Estimates for ideal, clean interfaces

Calculations on SrS(100) [Fm-3m] with an AgIn5Se8(001) [P-42m] overlayer with ML-estimated r²SCAN+rVV10 yield a separation work of 0.55 J/m².